Machine-learning estimates for known or invented materials

| Formula | Symmetry | System | Functional | Remark | Transition level above valence band (+1/0) [eV] |
|---|---|---|---|---|---|
| Al₃O₃N | R3̄m, #166 | Cl(O) | ML-r2SCAN with HSE06 band edges | further charges may be stable | 5.5 |